Estimates, from a fitted model

compound | ML-estimated lattice constant a [Å]
BaMnFeBiS6 (R-3c, No. 167) 8.1
Sn3Mg2Pt13 (R-3m, No. 166) 4.26
Ir0.97Fe0.03O2 (P42/mnm, No. 136) 4.56
KNbO2 (P63/mmc, No. 194) 3.10
BaGeSi3O9 (P-6c2, No. 188) 6.6
Eu3Si2Ag2Se8 (I-43d, No. 220) 10.0
P4/nmm HfMgBi 4.26
MnPdF6 (R-3, No. 148) 5.08
Pt0.82Cd0.18I2 (P63mc, No. 186) 5.55
Im-3 CaNi3Pt4Se12 8.1
HoOs2Ge2 (I4/mmm, No. 139) 4.10
TmFe6Sn6 (P6/mmm, No. 191) 5.51
MnCrF6 (R-3, No. 148) 5.17
P6/mmm SrB2 3.56
Sr3Ta6Mn4O26 (P-62m, No. 189) 6.26
Hf6Co0.9Fe0.1Sb2 (P-62m, No. 189) 7.9